Estimated by a model fitted to DFT

ML-predicted HSE06 hybrid DFT run on α-quartz silicon(IV) oxide [P3_221, #154], Ca_Si–N_O pair (remark: shallow levels aren't counted) finished: (2−/3−) CTL above the VBM = 5.73 eV